Estimates, from a fitted model

For each compound: ML-estimated heat of formation [eV/atom]; ML-estimated bulk modulus [GPa]
monoclinic CdCl$_{2}$H$_{4}$O$_{2}$ (C2/m), -1.14 22.3
Si3Rh5, -0.79 222
GaSi$_{2}$, 0.00 78
LiTeTl, -0.64 22.0
CaF$_{3}$OSc, -4.12 97
CsYH4, -0.50 20.5
Ti$_{0.92}$Sn$_{0.08}$H$_{1.5}$, -0.47 117
Ce4O3, -2.70 84
Y5P3, -1.45 82
K2NiCl4, -1.73 17.6
As$_{3}$Pd$_{2}$, -0.34 116
ZnNi3, -0.17 162
P$_{2}$Pt$_{3}$, -0.49 205
Co$_{3}$Hf, -0.31 179
FeI$_{3}$, -0.30 12.8
Cu$_{2}$O$_{6}$SrW, -1.96 99
Cs$_{6}$I$_{4}$O, -1.63 12.7
Br$_{3}$NbO, -1.53 16.1
H$_{4}$Si, 0.03 3.52
S2O, -0.54 8.2
Gd$_{3}$Pt, -0.72 55
Br$_{3}$O$_{9}$Y, -0.67 37.0
Cl$_{6}$Cs$_{2}$KLu, -2.51 19.6
O$_{4}$PbSb$_{2}$, -1.40 28.2
BMo$_{3}$, -0.26 298
Fe$_{17}$Sc$_{2}$, -0.08 137
GaO$_{5}$PrRbSc, -3.07 111
GdRh$_{2}$Sm, -0.72 92
InO$_{9}$Sb$_{3}$, -1.64 173
Hf$_{3}$Sb, -0.52 118
H$_{2}$Na, -0.20 16.8
P$_{2}$Pr, -1.21 74